Machine-learning estimates, not calculations

{"compound": "film of cubic ZnSe(110) on tetragonal Cu2CdGeSe4(001)", "method": "ML-predicted r2SCAN+rVV10", "work of separation [J/m2]": 0.34}
{"compound": "film of tetragonal InGaP2(100) [zincblende (110)] on trigonal CaZn2P2(10-11)", "method": "ML-predicted r2SCAN+rVV10", "work of separation [J/m2]": 0.55}